Machine-learning estimates, not calculations

## face-centered cubic Au(110)/cubic PrH₂(111)
ML-estimated r²SCAN+rVV10 results
work of separation: 2.12 J/m²

## Pm-3n Mo3Ga(100) on Pmc21 InGaN2(010) [wurtzite (10-10)]
ML-estimated r²SCAN+rVV10 results
remark: this method failed a lab check: work of separation
work of separation: 3 J/m²

## cubic GaAs(110)/rhombohedral KLuS₂(0001)
ML-estimated r²SCAN+rVV10 results
work of separation: 0.26 J/m²

## hexagonal NbN(10-10)/tetragonal Hf₃Ge(100)
ML-estimated r²SCAN+rVV10 results
work of separation: 3.81 J/m²

## Pmmn Ag3Sn(021) on I4/m Ti5Te4(110)
ML-estimated r²SCAN+rVV10 results
work of separation: 0.85 J/m²

## cubic CaS(100)/tetragonal Cu₂CdSnS₄(001)
ML-estimated r²SCAN+rVV10 results
work of separation: 0.72 J/m²

## rhombohedral IrF₃(10-14)/zinc-blende BN(110)
ML-estimated r²SCAN+rVV10 results
work of separation: 2.87 J/m²

## C2/c BiVO4(010) on Fm-3m CaTe(100)
ML-estimated r²SCAN+rVV10 results
work of separation: 0.64 J/m²